Ba5HfTi4O15 (Cm), neutral O vacancy, O-rich
functional: ML-r2SCAN+U
defect formation enthalpy ΔHf: 5.36 eV

Sr3Cu4Ge4 (#71)
functional: ML-r2SCAN meta-GGA
electrical resistivity at 300 K: 30.0 μΩ-cm

AlSb0.8125As0.1875/Ga0.3125In0.6875P heterostructure (substrate: In0.75Ga0.25P(001))
functional: ML-HSE06 + spin-orbit coupling
remark: this method failed a lab check
CBO (In0.6875Ga0.3125P relative to AlAs0.1875Sb0.8125): -0.27 eV

Tl2Y2SeS3 (P1)
functional: ML-r2SCAN+rVV10
mh*: 0.46 m_e

film of copper dialuminide (211) [I4/mcm] on ditungsten nitride (001) [I4_1/amd], coincidence cell 2
functional: ML-r2SCAN+rVV10
remark: this method failed a lab check
ideal work of separation (W_sep): 2.90 J m⁻²

RbZnCl3 (#36)
functional: ML-r2SCAN+rVV10
G: 7.6 GPa

amorphous (ZnO)0.52(SiO2)0.31(WO3)0.17
functional: ML-r2SCAN meta-GGA
remark: a learned potential made the glass
static dielectric constant ε0: 9.0

CaGeS2 (#31)
functional: ML-r2SCAN, averaged at 300 K, over all directions
direction-averaged hole mass: 0.44 m_e